# Learned estimates of DFT results (not calculations)

Calculations on non-crystalline nickel-tantalum-boron (47 at.% Ni, 13 at.% Ta and 40 at.% B) with ML-DFT (r2SCAN) (remark: a learned potential made the glass) yield a density of 9.6 g/cm³.
Calculations on the KCl(100)/InP(110) interface with ML-r2SCAN+rVV10 with HSE06 band edges yield a valence offset (film less substrate) of -2.9 eV.
Calculations on the Cu₂CdSnS₄(001)/LiF(100) interface with ML-r2SCAN+rVV10 with HSE06 band edges yield a valence offset (film less substrate) of 4.5 eV.
With ML-DFT (r2SCAN), we obtain for Ga₂TeSe₂ (P-1, no. 2) an electronic permittivity by r2SCAN of 7.1.
With ML-DFT (r2SCAN), we obtain for amorphous hafnium-tantalum-yttrium-silicon (41 at.% Hf, 22 at.% Ta, 16 at.% Y and 21 at.% Si) (remark: a learned potential made the glass) a formation energy of -0.2 eV/atom.
With ML-r2SCAN+rVV10, we obtain for ZnSeO₃(H₂O) in bilayer form (remark: this method failed a lab check) a work of separation of 0.27 J/m².
With ML-r2SCAN+rVV10, we obtain for ZrSnTe₃Se (Cmc2₁, no. 36) (remark: without LO-TO splitting) a top optical phonon of 236 cm-1.
Calculations on Mo₃Si/CdSe(000-1) with ML-DFT (r2SCAN) yield an interface energy of 1.4 J/m².